ML estimates for materials that may not exist (not simulated directly).

Within an ML model of the study of a defect (r2SCAN, against HSE06's band edges), a H interstitial defect (Hᵢ) in ordered In₀.₇₅Ga₁.₂₅O₃ (space group Ia3̄d, No. 230) (remark: further charges may be stable) is found to have a defect formation energy at mid-gap under the most favorable growth conditions of -0.35 eV.
Co₃OsPt₂Sr₄Zn₁₂(0001) surface (space group R32, No. 155) was studied in ML-DFT-r2SCAN, where its electron work function equals 2.96 eV.
Within ML-DFT-r2SCAN, CaMgTa₂ (space group Pnma, No. 62) is found to have a bare plasma frequency ω_pl of 2.60 eV.
Within ML-DFT-r2SCAN, CaIn2RuO6 (space group R3) is found to have an optical dielectric constant of 5.85.
Within ML-r2SCAN+rVV10, Na(110) on SrMoO3(110) (cubic perovskite structure) (remark: this method failed a lab check) is found to have a W_sep of 1.13 J m-2.
Mo(100)/single-layer GaS was studied in ML-r2SCAN+rVV10, where its rigid work of separation equals 4.36 J m-2.
Within ML-DFT-r2SCAN, the (Nb_W + W_Nb) defect complex in NbS₄W (space group Pm, No. 6) (charge: 0) is found to have a swap energy ΔE_swap for two nearby atoms of -0.13 eV.
a tetragonal Zr₉S₂(110)/GaSe(0001) [P6₃/mmc] junction was studied in ML-r2SCAN+rVV10 (remark: this method failed a lab check), where its W_sep equals 1.99 J m-2.
magnesium germanium diphosphide(110) surface (space group I4̄2d, No. 122) was studied in ML-DFT-r2SCAN, where its H adsorption energy (r2SCAN) equals -0.20 eV.
CoSi₂(110)/single-layer WSe₂ was studied in ML-r2SCAN+rVV10, where its rigid work of separation equals 0.51 J m-2.
Cs₆O₇Ti₂(102̄) surface (space group P2₁/c, No. 14) was studied in ML-DFT-r2SCAN, where its ionization energy equals 3.12 eV.
A neutral Au vacancy defect (Vac_Au) in Au₂In₂Sr (space group P4/nmm, No. 129) (Au-rich regime) was studied in ML-DFT-r2SCAN, where its defect formation energy equals 0.91 eV.
Within ML-r2SCAN+rVV10, NaAgI6 (space group P-1) is found to have a predicted band gap E_g of 1.14 eV.
In0.75Al0.25As/Hg0.5625Cd0.4375S on InAs(001) was studied in ML-HSE06 + SOC (remark: this method failed a lab check), where its conduction band discontinuity ΔE_c (positive if higher in the second layer) equals -0.47 eV.
The (010) surface of RbZn2BO4 (space group Pmn21) was studied in ML-r2SCAN+rVV10, where its ionization energy equals 4.15 eV.
Ba₂P₂Sn (space group Cmc2₁, No. 36) was studied in ML-r2SCAN and r2SCAN+rVV10, where its static ε_r equals 17.7.